Learned estimates of DFT results for known or invented materials (not first-principles results)

Q: What does ML-r2SCAN give for a (001)-oriented surface of MgRhGe2 in No. 63?
A: The work function Φ is 4.32 eV.

Q: What does ML-HSE06 give for the (112) surface of BiCuO2 in C2/m (from the bulk band edges)?
A: The VBM depth below vacuum is 5.32 eV.

Task: estimate the ML-r²SCAN+rVV10 result for SrLaAgSe3 in No. 15.
Answer: valence-band hole effective mass 0.99 m_e

Task: estimate the ML-r2SCAN result for Rb4TlY3O8 in R-3m.
Answer: electron effective mass m* 0.53 m_e

Q: What does ML-r²SCAN+rVV10 with HSE06 band edges give for the Nb3B4(001)/MgTa2O6(101) contact (remark: this method failed a lab check)?
A: The n-type Schottky barrier is 0.59 eV.

Q: What does ML-r2SCAN give for a (102)-oriented surface of Zr2In7Ge6 in No. 51?
A: The work function Φ is 4.20 eV.

Task: estimate the ML-HSE06 result for NaTlBe2Te4 in No. 121.
Answer: estimated E_gap 1.07 eV

Task: estimate the ML-r2SCAN result for a (100)-oriented surface of KAu (potassium auride) in No. 225.
Answer: VBM depth below vacuum 4.97 eV